Surrogate-model predictions for possibly hypothetical materials

Calculations on amorphous B36Mg34Ti30 oxynitride with 12% N with ML-r2SCAN with HSE06's shift (remark: a learned potential made the glass; this method failed a lab check) yield a predicted E$_{g}$ (Tauc) of 4.0 eV.
With ML-r2SCAN with HSE06's shift, we obtain for amorphous W59B41 oxynitride with 43% N (remark: a learned potential made the glass; this method failed a lab check) a predicted E$_{g}$ (Tauc) of 3.2 eV.
Calculations on amorphous Ge$_{59}$Se$_{25}$S$_{16}$ (at.%) with ML-r2SCAN with HSE06's shift (remark: a learned potential made the glass; this method failed a lab check) yield a predicted E$_{g}$ (Tauc) of 0.6 eV.
Calculations on amorphous (HfO$_{2}$)$_{0.582}$(La$_{2}$O$_{3}$)$_{0.248}$(Nb$_{2}$O$_{5}$)$_{0.17}$ with ML-r2SCAN with HSE06's shift (remark: a learned potential made the glass; this method failed a lab check) yield a predicted E$_{g}$ (Tauc) of 4.6 eV.